Machine-learning estimates, not calculations

Crystal; Case; Method; Remark; +1/0 ionization level above the VBM [eV]
bixbyite Y2O3; first-neighbour pair formed by Mg substituting for Y and F at a site normally held by O; surrogate HSE06; shallow levels aren't counted; 0.62